At the ML-DFT-r2SCAN level, Ra3GaSbO7 in P321 shows an effective mass of electrons of 0.35 mₑ. At the ML-r2SCAN+rVV10 level, melt-quenched amorphous Al–Si–Sr–Ca–O–N (19.5 at.% Al, 13.4 at.% Si, 5.3 at.% Sr, 2.4 at.% Ca, 51.1 at.% O and 8.3 at.% N) (remark: a learned potential made the glass) shows an E_form of -2.89 eV/atom. At the ML-r2SCAN+rVV10 level, the S–Sr antisite pair in orthorhombic Hf₃Sr₂S₈ in Immm, orthorhombic (charge: 0) shows a total energy change on exchanging the positions of two nearby atoms of 4.26 eV. According to ML-r2SCAN with HSE06 band edges, the interface between MoIr₃ and 3C-SiC(001) (remark: this method failed a lab check) has a φBn of 0.76 eV.